These calculated values have been blurred a little, so none is exact

ZB InP, P_In-C_P pair / approximate HSE06 / binding energy Eb for neutral pair from neutral constituents (positive means attraction): 1.94 eV
trigonal O2Si in P3_221, Ge interstitial migration, α-quartz, q = +2 / approximate r2SCAN / Em along [0 0 1]: 0.44 eV
beta-N4Si3, Va_N / approximate HSE06 / transition level ε(+3/+1) measured from the VBM: 0.27 eV
diamond cubic Si, N_i-N_i pair / approximate HSE06 / binding energy Eb for neutral pair from neutral constituents (positive means attraction): 4.5 eV
hexagonal GaN in P6_3mc, vacancy-mediated F diffusion on the N sublattice, wurtzite, q = +3 / approximate r2SCAN (remark: The guest and the vacancy have formal charges of one sign, so they may repel, and be kept together only by the definition) / migration barrier in the (0 0 1) plane: 3.76 eV
orthorhombic HfO2 in Pca2_1, Li interstitial migration, polar orthorhombic, q = +1 / approximate r2SCAN / Em along [0 0 1]: 1.42 eV
cubic CSi in F-43m, Hf interstitial migration, 3C, q = +4 / approximate HSE06 / Em (3D): 2.77 eV
monoclinic ordered Hf0.5Zr0.5O2 in Pc, Va_Zr-W_Hf pair, alloy in an ordered configuration / approximate HSE06 (remark: a level of W_Hf–v_Zr may be missing) / transition level ε(-3/-4) measured down from the CBM: 1.81 eV
wurtzite AlN in P63mc, Si on Al's site next to a vacancy of N / approximate HSE06 (remark: Si_Al–v_N(+4) may not be converged) / binding energy Eb for EF at the VBM (positive means attraction): -1.69 eV
h-BN in P6_3/mmc, Si_B-Mg_B pair / approximate HSE06 (remark: the host may rearrange around Mg_B–Si_B(-1)) / transition level ε(0/-1) measured from the VBM: 4.37 eV
zinc-blende SiGe in F-43m, P on Si's site next to P on Si's site, an ordered alloy / approximate HSE06 (remark: P_Si–P_Si(+2) can rearrange into a lower defect; P_Si–P_Si can rearrange into a lower defect) / transition level ε(+2/+1) measured from the VBM: 1.01 eV
rhombohedral LaAlO3 in R-3c, F on O's site next to Si on Al's site / approximate HSE06 / binding energy Eb for EF at the VBM (positive means attraction): -0.15 eV